Surrogate-model predictions for possibly hypothetical materials (not simulated directly):

| formula | symmetry | method | onset of direct absorption at 1 per μm [eV] |
|---|---|---|---|
| K2BaYSe3I | #11 | ML-r²SCAN shifted to the HSE06 gap | 3.44 |